Machine-learning estimates, not calculations

Q: What does surrogate r2SCAN+rVV10 give for orthorhombic Mo<sub>2</sub>C(101) on cubic NiAl(111)?
A: The interfacial work of separation is 4.27 J/m2.

Task: estimate the surrogate r2SCAN+rVV10 result for Sn(100) bonded to Si-terminated RuSi(111) (caesium chloride type) (remark: this method has passed no lab check, and failed one on pairs that react).
Answer: interfacial work of separation 1.57 J/m2

Task: estimate the surrogate r2SCAN+rVV10 result for cubic Pd<sub>3</sub>Sn(111) on TiSi<sub>2</sub>(010) (Fddd).
Answer: interfacial work of separation 3.15 J/m2

Task: estimate the surrogate r2SCAN+rVV10 result for CoAl(110) bonded to ScB<sub>2</sub>(10−11) (aluminium diboride type) (remark: this method has passed no lab check, and failed one on pairs that react).
Answer: interfacial work of separation 3.37 J/m2

Q: What does surrogate r2SCAN+rVV10 give for monoclinic Ba<sub>3</sub>P<sub>14</sub>(010) on cubic Ca<sub>3</sub>SnO(110)?
A: The interfacial work of separation is 0.9 J/m2.

Q: What does surrogate r2SCAN+rVV10 give for tetragonal CdSiAs<sub>2</sub>(101) on cubic Ge(110)?
A: The interfacial work of separation is 1.31 J/m2.

Q: What does surrogate r2SCAN+rVV10 give for orthorhombic NiFe<sub>2</sub>O<sub>4</sub>(100) [spinel (110)] on cubic SrZrO<sub>3</sub>(110)?
A: The interfacial work of separation is 3.13 J/m2.

Q: What does surrogate r2SCAN+rVV10 give for cubic SrHg(111) on monoclinic NbTe<sub>2</sub>(20-1)?
A: The interfacial work of separation is 1.21 J/m2.

Q: What does surrogate r2SCAN+rVV10 give for Fm-3m TaC(100) on F-43m InP(110) (remark: this method failed a lab check: work of separation)?
A: The interfacial work of separation is 0.87 J/m2.

Q: What does surrogate r2SCAN+rVV10 give for trigonal Ta<sub>2</sub>C(0001) on rhombohedral Pt<sub>2</sub>Te<sub>3</sub>(0001)?
A: The interfacial work of separation is 2.17 J/m2.

Q: What does surrogate r2SCAN+rVV10 give for Cmcm Pd3S(001) on P63/mmc Ti2AlC(0001)?
A: The interfacial work of separation is 4.42 J/m2.

Task: estimate the surrogate r2SCAN+rVV10 result for Ia-3 Tm2O3(110) on Pm-3m SrMnO3(110).
Answer: interfacial work of separation 1.47 J/m2